Estimated by a model fitted to DFT

surrogate r2SCAN+rVV10 gives Im-3m Cs(100) on F-43m BP(100) (remark: this method failed a lab check: work of separation) a work of separation of 1.7 J/m².